Surrogate-model predictions for real and hypothetical materials (not simulated directly).

With ML-r2SCAN, we obtain for trigonal BaSnTeO6 (P312, #149) a dimensionless Fröhlich coupling strength for electrons of 2.36.

Calculations on trigonal Sc2GaF9 (P-3m1, #164) with ML-r2SCAN yield a dimensionless Fröhlich coupling strength for electrons of 11.7.

With ML-r2SCAN, we obtain for monoclinic Ca2GaSnN3 (P2_1/c, #14) a dimensionless Fröhlich coupling strength for electrons of 1.14.

With ML-r2SCAN, we obtain for monoclinic Mg2Te(VO4)2 (C2/m, #12) a dimensionless Fröhlich coupling strength for electrons of 4.3.

With ML-r2SCAN, we obtain for tetragonal YBiV2O8 (I-4m2, #119) a dimensionless Fröhlich coupling strength for electrons of 3.53.

With ML-r2SCAN, we obtain for trigonal Lu2O2(CN2) (P-3m1, #164) a dimensionless Fröhlich coupling strength for electrons of 2.04.

With ML-r2SCAN, we obtain for orthorhombic aluminum orthoborate (Pnma, #62) a dimensionless Fröhlich coupling strength for electrons of 2.39.

Calculations on cubic Ni6ZrO8 (Fm-3m, #225) with ML-r²SCAN+rVV10 and r²SCAN yield a dimensionless Fröhlich coupling strength for electrons of 1.58.

Calculations on monoclinic NaDyP4O12 (C2/c, #15) with ML-r2SCAN yield a dimensionless Fröhlich coupling strength for electrons of 2.60.

Calculations on monoclinic PbTiGeO6 (P2_1/c, #14) with ML-r²SCAN+rVV10 and r²SCAN yield a dimensionless Fröhlich coupling strength for electrons of 1.39.

With ML-r2SCAN, we obtain for orthorhombic Y8MnIn2Cu2Se17 (Cmcm, #63) a dimensionless Fröhlich coupling strength for electrons of 1.45.

Calculations on orthorhombic Ba2CdAsP (Cmc2_1, #36) with ML-r²SCAN+rVV10 and r²SCAN yield a dimensionless Fröhlich coupling strength for electrons of 0.59.